Values estimated by a neural network for possibly hypothetical materials (not simulated directly)

We ran ML-r2SCAN+D3 on a-Sb₃₁Se₄₅Si₉Te₁₅ (remark: a learned potential made the glass) and found that its estimated gap without tail states is 1.51 eV.
We ran ML-r2SCAN+D3 on amorphous Si34Te66 (remark: a learned potential made the glass) and found that its estimated gap without tail states is 1.37 eV.
We ran ML-DFT-HSE06 on a-As₁₈Si₃Te₇₉ (remark: a learned potential made the glass) and found that its estimated gap without tail states is 1.23 eV.
When a-As₁₉Se₂₂Te₅₉ is calculated with ML-DFT-HSE06 (remark: a learned potential made the glass), the estimated gap without tail states is 1.37 eV.
We ran ML-DFT-r2SCAN on amorphous Si74La16Al10 oxide (remark: a learned potential made the glass) and found that its estimated electronic gap counting tail states is 4.45 eV.
When a-As₁₉Ge₉Sb₁₅Se₃₄Te₂₃ is calculated with ML-r2SCAN+D3 (remark: a learned potential made the glass), the estimated gap without tail states is 1.33 eV.
When a-Si₀.₉Ba₀.₁O₁.₉ is calculated with ML-DFT-r2SCAN (remark: a learned potential made the glass), the estimated electronic gap counting tail states is 4.44 eV.
When a-Sr₀.₃₉Ta₀.₃₄Ga₀.₂₇O₁.₆₄₅ is calculated with ML-DFT-r2SCAN (remark: a learned potential made the glass), the estimated electronic gap counting tail states is 3.97 eV.
When a-TaLaOxNy (Ta:La = 76:24, O:N = 72:28) is calculated with ML-DFT-HSE06 (remark: a learned potential made the glass), the estimated electronic gap counting tail states is 3.55 eV.
We ran ML-DFT-HSE06 on a-Ge₈Pt₁₂S₂₅Se₁₁Te₄₄ (remark: a learned potential made the glass) and found that its estimated gap without tail states is 1.64 eV.
We ran ML-DFT-HSE06 on amorphous As84S16 (remark: a learned potential made the glass) and found that its estimated gap without tail states is 1.76 eV.
We ran ML-DFT-r2SCAN on a-Si₀.₅₁Ta₀.₄₉O₂.₂₄₅ (remark: a learned potential made the glass) and found that its estimated electronic gap counting tail states is 3.99 eV.